Surrogate-model predictions

Formula & Theory & Remark & Result \\
\hline
HoHg (110) (Pm$\bar{3}$m) grown on Ge$_{4}$As$_{2}$Te$_{7}$ (0001) (R$\bar{3}$m) & ML-estimated r2SCAN+rVV10 & this method failed a lab check: work of separation & ideal work of separation (W$_{sep}$) 1.46 J/m2 \\
W (100) (Im$\bar{3}$m) grown on Ag (100) (Fm$\bar{3}$m) & ML-estimated r2SCAN+rVV10 & - & ideal work of separation (W$_{sep}$) 2.94 J/m2 \\
AlTi$_{4}$N$_{3}$ (0001) (P6$_{3}$/mmc) grown on Sb$_{2}$Te$_{2}$Se (0001) (R$\bar{3}$m) & ML-estimated r2SCAN+rVV10 & this method failed a lab check: work of separation & ideal work of separation (W$_{sep}$) 2.4 J/m2 \\
LaMg (100) (Pm$\bar{3}$m) grown on Mn$_{2}$Au (110) (I4/mmm) & ML-estimated r2SCAN+rVV10 & - & ideal work of separation (W$_{sep}$) 2.19 J/m2 \\
YSi$_{2}$ (11$\bar{2}$0) (P6/mmm) grown on YF$_{3}$ (101) (Pnma) & ML-estimated r2SCAN+rVV10 & this method failed a lab check: work of separation & ideal work of separation (W$_{sep}$) 0.64 J/m2 \\
AgAlSe$_{2}$ (101) (I$\bar{4}$2d) grown on ZnF$_{2}$ (110) (P4$_{2}$/mnm) & ML-estimated r2SCAN+rVV10 & - & ideal work of separation (W$_{sep}$) 0.45 J/m2 \\
VB$_{2}$ (10$\bar{1}$2) (P6/mmm) grown on MoGe$_{2}$ (001) (Pnma) & ML-estimated r2SCAN+rVV10 & - & ideal work of separation (W$_{sep}$) 3.64 J/m2 \\
Fd-3m YIr2(110) on Fd-3m LiGa(110) & ML-estimated r2SCAN+rVV10 & - & ideal work of separation (W$_{sep}$) 3.09 J/m2 \\
Ta$_{3}$AlC$_{2}$ (0001) (P6$_{3}$/mmc) grown on YbPd (111) (Pm$\bar{3}$m) & ML-estimated r2SCAN+rVV10 & - & ideal work of separation (W$_{sep}$) 3.62 J/m2 \\
TiCoSb (110) (F$\bar{4}$3m) grown on RbH (110) (Fm$\bar{3}$m) & ML-estimated r2SCAN+rVV10 & - & ideal work of separation (W$_{sep}$) 1.39 J/m2 \\
I-42d CuGaSe2(101) on Fm-3m KI(110) & ML-estimated r2SCAN+rVV10 & - & ideal work of separation (W$_{sep}$) 0.33 J/m2 \\
CuPd (110)/La$_{2}$O$_{3}$ (0001) (A-type sesquioxide structure) stack & ML-estimated r2SCAN+rVV10 & this method failed a lab check: a work of adhesion's change between two substrates & separation work 1.1 J/m2 \\
RuO$_{2}$ (100) (P4$_{2}$/mnm) grown on TaN (10$\bar{1}$0) (P$\bar{6}$m2) & ML-estimated r2SCAN+rVV10 & - & ideal work of separation (W$_{sep}$) 1.73 J/m2 \\
Ca (110) (Fm$\bar{3}$m) grown on Mo$_{2}$N (001) (I4$_{1}$/amd) & ML-estimated r2SCAN+rVV10 & - & ideal work of separation (W$_{sep}$) 1.83 J/m2 \\
Ge$_{2}$As$_{2}$Te$_{5}$ (0001) (P$\bar{3}$m1) grown on AgInSe$_{2}$ (101) (I$\bar{4}$2d) & ML-estimated r2SCAN+rVV10 & - & ideal work of separation (W$_{sep}$) 0.28 J/m2 \\
P63/mmc SrIn2P2(0001) on P-31m CaSb2O6(10-11) & ML-estimated r2SCAN+rVV10 & - & ideal work of separation (W$_{sep}$) 1.69 J/m2 \\